Estimates for ideal, clean interfaces

| Formula | Method | Remark | Work of separation [J/m²] |
|---|---|---|---|
| RuAl(110) on IrSi(011) (MnP structure) | ML-r²SCAN+rVV10 | this method has passed no lab check, and failed one on pairs that react | 4 |
| Ni (110) grown on HfIr3 (110) | ML-r²SCAN+rVV10 | - | 4.25 |
| PbTe (100) grown on CdCl2 (0001) | ML-r²SCAN+rVV10 | - | 0.22 |
| Pd (110) grown on TlInSe2 (211) | ML-r²SCAN+rVV10 | this method failed a lab check: work of separation | 2.03 |
| P-3m1 HfTe2(0001) on P21/m Nb2Se3(10-1) | ML-r²SCAN+rVV10 | - | 0.33 |
| Fd-3m HfMo2(111) on R-3m PtTe(0001) | ML-r²SCAN+rVV10 | - | 2.57 |
| P4/mbm YB4(100) on P-3m1 ZrTe2(0001) | ML-r²SCAN+rVV10 | - | 1.19 |
| P-3m1 PtS2(0001) on P63/mmc SrIn2P2(0001) | ML-r²SCAN+rVV10 | - | 0.93 |
| Pnma YCuS2(100) on Fddd SrN6(001) | ML-r²SCAN+rVV10 | - | 0.79 |
| Pm-3m ThTe(111) on Fm-3m Al(100) | ML-r²SCAN+rVV10 | - | 1.97 |
| P63/mmc Ti3Al(10-10) on I4/mmm NbPd3(101) | ML-r²SCAN+rVV10 | - | 5.02 |
| TaP (001) grown on TaON (100) | ML-r²SCAN+rVV10 | this method failed a lab check: work of separation | 3.41 |